# Properties predicted by machine learning for real and hypothetical materials

K3Rh(CN)6 (space group P21/c) by ML-r²SCAN (remark: without LO-TO splitting) -> highest zone-center phonon 2293 cm⁻¹
La2MgGa7 (space group P-4m2) by ML-r²SCAN -> bulk modulus 69 GPa
ZnS(001)–Nb4N5 interface by ML-r²SCAN -> interface energy 1.2 J/m²
sodium zirconate (space group C2/m), (201) face by ML-r²SCAN -> ionization energy 4.7 eV
H-terminated diamond(111)–Mg2Er interface by ML-r²SCAN -> interface energy -0.1 J/m²
GaAs(110)–Ta2Si interface by ML-r²SCAN -> interface energy 1.4 J/m²
BaZnFe2F8 (space group P1) by ML-r²SCAN+U (remark: without LO-TO splitting) -> highest zone-center phonon 492 cm⁻¹
amorphous Lu2Si2O7 on GaP by ML-r²SCAN with hybrid band edges (remark: a learned potential made the glass; this method failed a lab check) -> electron barrier 2.2 eV
amorphous Nb12Sb30Se58 by ML-r²SCAN (remark: a learned potential made the glass) -> static dielectric constant 26
Zn3GeH2 (space group Cmcm) by ML-r²SCAN -> formation energy 0.1 eV per atom
pectolite (NaCa2Si3O8(OH)), H vacancy defect by ML-DD-RSH-CAM (remark: further charges may be stable) -> transition level above valence band (+1/0) 1.8 eV
Sr2IrHSe (space group P4/mmm) by ML-r²SCAN+rVV10 -> formation energy -1.1 eV per atom
amorphous Bi43Te22Se35 by ML-r²SCAN with HSE06's shift (remark: a learned potential made the glass; this method failed a lab check) -> estimated Tauc gap 1.1 eV
interface of Al0.625Ga0.375As0.5P0.375Sb0.125 with Si0.96875Sn0.03125 on GaAs(110) by ML-HSE06 with spin–orbit coupling (remark: this method failed a lab check) -> hole barrier from the first layer into the second -0.3 eV
amorphous Ge12Si71Te17 by ML-r²SCAN with HSE06's shift (remark: a learned potential made the glass; this method failed a lab check) -> estimated Tauc gap 1.0 eV
Pb2PoS (space group R-3m), (10-14) surface by ML-r²SCAN+rVV10 -> ionization energy 4.5 eV
strontium titanate (space group P6_3/mmc), (11-22) face by ML-r²SCAN+rVV10 -> surface energy 1.4 J/m²
Mg3ZnGa3 (space group Pnma) by ML-r²SCAN -> formation energy -0.1 eV per atom
SeMn2O(PO4)2 (space group C2/m) by ML-r²SCAN+U and HSE06 -> static dielectric constant 8
interface of GaSb with In0.3125Al0.375Ga0.3125As0.6875Sb0.3125 on Al0.625Ga0.375As0.1875Sb0.8125(001) by ML-HSE06 with spin–orbit coupling (remark: this method failed a lab check) -> electron barrier from the first layer into the second -0.3 eV
LaCdAsO (space group P4/nmm) by ML-r²SCAN -> shear modulus 37 GPa
W3Mn (space group P4/mmm) by ML-r²SCAN -> shear modulus 127 GPa
InAlO (space group P21/m), O and Al on each other's sites, charge: 0 by ML-r²SCAN -> energy to exchange two nearby atoms 4.8 eV
amorphous 88.9TeO2·11.1In2O3 by ML-r²SCAN with HSE06's shift (remark: a learned potential made the glass; this method failed a lab check) -> estimated Tauc gap 3.6 eV
interface of In0.5625Al0.1875Ga0.25As0.625P0.375 with In0.0625Al0.4375Ga0.5As0.375P0.625 on In0.0625Al0.875Ga0.0625As(001) by ML-HSE06 with spin–orbit coupling (remark: this method failed a lab check) -> hole barrier from the first layer into the second 0.2 eV
Cd3IrO6 (space group Ia-3), Ge on the Cd site by ML-PBE0 (remark: further charges may be stable) -> transition level above valence band (+1/0) 1.6 eV
amorphous Al65Ti30P5 oxide by ML-r²SCAN+rVV10 (remark: a learned potential made the glass) -> density 3.4 g/cm³
Ba2Pt4GaSn3 (space group P-4m2), (100) face by ML-r²SCAN -> work function 3.6 eV
AgNi2SeO6 (space group P1), (111) face, from the bulk band edges by ML-r²SCAN+U -> ionization energy 6.3 eV
Hf2Co4Ga3 (space group C2/m) by ML-r²SCAN -> plasma frequency 2.4 eV
Y2MnO4 (space group I4_1/acd) by ML-r²SCAN+U -> bulk modulus 139 GPa
La3Mg9Co11Ge10 (space group I4/mmm) by ML-r²SCAN -> plasma frequency 2.0 eV